Rough figures, taken from calculations and perturbed at random

Crystal	Symmetry	System	Functional	Binding energy (EF at the CBM, energy cost of separating the pair) [eV]
polar orthorhombic hafnium oxide	Pca21	complex formed by substitutional Zr on the Hf site and an O-site vacancy	approximate hybrid DFT (HSE06)	0.31